ML estimates (not simulated directly)

Task: estimate the ML-r2SCAN+rVV10 result for the (001) facet of HfSnGeO4 (space group Pnma).
Answer: ionization potential 5.18 eV